Surrogate-model predictions

We ran estimated HSE06 hybrid DFT on Si on O's site next to interstitial Cu in monoclinic HfO2 (P21/c) and found that its binding energy (positive if they attract) (Si_O(0) + Cu_i(+1) → Si_O–Cu_i(+1)) is 1.06 eV.
We ran ML-predicted HSE06 hybrid DFT on Ga on C's site next to Sb on Si's site in 4H-SiC (P63mc) and found that its binding energy (positive if they attract) (Fermi level at the valence band's top) is -0.28 eV.
We ran estimated HSE06 hybrid DFT on the Si(Al)-Y(La) complex in rhombohedral perovskite LaAlO₃ and found that its binding energy (positive if they attract) (Si_Al(+1) + Y_La(+1) → Si_Al–Y_La(+2)) is -0.1 eV.
We ran estimated HSE06 hybrid DFT on Cd on Al's site next to Te on O's site in θ-Al2O3 (C2/m) and found that its binding energy (positive if they attract) (Cd_Al(-1) + Te_O(0) → Cd_Al–Te_O(-1)) is 0.35 eV.
When the F(O)-S(O) complex in monoclinic ZrO₂ (P2₁/c) is calculated with ML-predicted HSE06 hybrid DFT, the binding energy (positive if they attract) (F_O(+1) + S_O(+6) → F_O–S_O(+7)) is -0.7 eV.
When Ta on Hf's site next to Ti on Zr's site in HfZrO4 (Pc) (an ordered alloy) is calculated with ML-HSE06 hybrid DFT, the binding energy (positive if they attract) (Ta_Hf(+1) + Ti_Zr(+1) → Ta_Hf–Ti_Zr(+2)) is 0.03 eV.
When the C(In)-Sb(Ga) complex in CuAu-I ordered InGaAs₂ (ordered alloy) is calculated with ML-estimated HSE06 hybrid DFT, the binding energy (positive if they attract) (between neutral defects) is 0.22 eV.
We ran ML-estimated HSE06 hybrid DFT on Cl on P's site next to Si on In's site in zinc-blende InP (F-43m) and found that its binding energy (positive if they attract) (between neutral defects) is 0.33 eV.